Within ML-r2SCAN+rVV10, amorphous Zn56Au44 oxynitride with 62% N (remark: a learned potential made the glass) is found to have a Young's modulus of 68 GPa. Within ML-r2SCAN+rVV10, amorphous B70H30 at 1.887 g/cm³ (remark: a learned potential made the glass) is found to have a Young's modulus of 186 GPa.